1. InAg3S3 [P2_1/c, no. 14]: ML-DFT-r2SCAN zero-point energy (ZPE) 27.0 meV/atom
2. NbTi2Ge2 [P4/mbm, no. 127]: ML-DFT-r2SCAN zero-point energy (ZPE) 38.7 meV/atom
3. WO2F2 [R3c]: ML-r²SCAN+rVV10 zero-point energy (ZPE) 69.8 meV/atom
4. Au2Fe2Zr [I4/mmm, no. 139]: ML-DFT-r2SCAN zero-point energy (ZPE) 25.5 meV/atom
5. ScAgS2 [R3m, no. 160]: ML-r²SCAN+rVV10 zero-point energy (ZPE) 35.2 meV/atom
6. SnCs2SeS2 [C2/m, no. 12]: ML-r²SCAN+rVV10 zero-point energy (ZPE) 23.8 meV/atom
7. Cu3Ge2O6 [P-1, no. 2]: ML-r²SCAN+rVV10 zero-point energy (ZPE) 65.6 meV/atom
8. Hf2La2O7 [P2_1, no. 4]: ML-DFT-r2SCAN zero-point energy (ZPE) 57.2 meV/atom
9. NiLaGe3 [I4mm, no. 107]: ML-DFT-r2SCAN zero-point energy (ZPE) 27.6 meV/atom
10. V7Mg9O16 [C2/m, no. 12]: ML-DFT-r2SCAN zero-point energy (ZPE) 69.8 meV/atom
11. CrSr3S4 [P-43m, no. 215]: ML-DFT-r2SCAN zero-point energy (ZPE) 30.5 meV/atom
12. TiYS3 [Cc, no. 9]: ML-r²SCAN+U zero-point energy (ZPE) 40.0 meV/atom